Rough figures, taken from calculations and perturbed at random

According to approximate HSE06, Zn on Ga's site next to a vacancy of Ga in CuAu-I ordered InGaAs2 (space group P-4m2) (an ordered alloy) (remark: Zn_Ga–v_Ga(-1) can rearrange into a lower defect; Zn_Ga–v_Ga(-2) is lower with its parts further apart; the host may rearrange around Zn_Ga–v_Ga(-2); Zn_Ga–v_Ga can rearrange into a lower defect) has a thermodynamic -1/-2 level above the valence band of 0.79 eV.
According to approximate HSE06, B at a Si site next to the N vacancy in β-Si3N4 (remark: B_Si–v_N(-2) has rearranged away from the named sites; B_Si–v_N(-4) can rearrange into a lower defect; the host may rearrange around B_Si–v_N(-4); B_Si–v_N(-4) may not be converged) has a thermodynamic -2/-4 level above the valence band of 5.71 eV.
At the approximate HSE06 level, Si substituting for La immediately neighbouring an extra O atom between lattice sites in hexagonal La2O3 shows a neutral complex dissociation energy of 3.07 eV.
At the approximate HSE06 level, the N_O-P_Si complex in zircon-type ZrSiO4 (remark: the host may rearrange around N_O–P_Si(+3)) shows a binding energy (positive if they attract) (N_O(+2) + P_Si(+1) → N_O–P_Si(+3)) of -0.69 eV.
At the approximate HSE06 level, silicon on the zirconium site paired with yttrium on the zirconium site in m-ZrO2 shows a neutral complex dissociation energy of 1.18 eV.
At the approximate HSE06 level, Hf at a site normally held by In as a nearest neighbour of a single Sn atom replacing In in InGaZnO4 (space group P2/m) (an ordered alloy) shows a binding energy for E_F pinned at the conduction band's bottom of -0.63 eV.
At the approximate HSE06 level, Si vacancy in zinc-blende SiGe (an ordered alloy) shows a transition level above valence band (0/-1) of 0.39 eV.
At the approximate HSE06 level, H(i) in the +1 charge state in YF3 (orthorhombic) shows an energy barrier for diffusion (excluding formation) (within the (0 1 0) plane) of 0.29 eV.
According to approximate HSE06, one S atom in place of a host As atom and Se occupying one As site on neighbouring sites in zinc-blende GaAs (remark: the host may rearrange around S_As–Se_As(0)) has a binding energy (positive if they attract) (between neutral defects) of -0.1 eV.
According to approximate HSE06, an O vacancy beside Sc on the Hf site in Hf0.5Zr0.5O2 in hafnia's polar orthorhombic form, with Hf and Zr in alternate (001) planes has a binding energy for all-neutral constituents of 3.27 eV.
According to approximate HSE06, substitutional aluminum on the hafnium sublattice paired with scandium at a hafnium site in monoclinic HfO2 (space group P21/c) (remark: the host may rearrange around Al_Hf–Sc_Hf(0)) has a binding energy for Al_Hf(0) + Sc_Hf(0) → Al_Hf–Sc_Hf(0) of 1.77 eV.
According to approximate r2SCAN, interstitially diffusing F, q = +1 in BN (zinc-blende) (remark: r2SCAN's barrier changed by +0.38 eV from the smaller supercell to the larger, so it may not be converged in the cell's size) has a migration enthalpy (in all three dimensions) of 1.73 eV.
According to approximate HSE06, Y substituting for Al with C occupying one O site as its nearest neighbour in α-Al2O3 (remark: the host may rearrange around C_O–Y_Al(+2)) has a +2/+1 thermodynamic level (from VBM) of 2.47 eV.
According to approximate HSE06, substitutional S on the O site and interstitial H on neighbouring sites in alpha-quartz SiO2 (space group P3221) (remark: the host may rearrange around S_O–H_i(+2); S_O(+2) may not be converged; the host may rearrange around S_O(+2)) has a binding energy at E_F = the valence band's top of -0.95 eV.
According to approximate r2SCAN, the Ag_Ti–V_Ti complex in Ti (space group P63/mmc) (hcp) has a migration barrier (within the (0 0 1) plane) of 1.16 eV.
At the approximate HSE06 level, a nearest-neighbor pair of silicon in place of one germanium atom and aluminum substituting for germanium in rutile GeO2 (space group P42/mnm) shows a defect-pair binding energy for Al_Ge(0) + Si_Ge(0) → Al_Ge–Si_Ge(0) of -0.02 eV.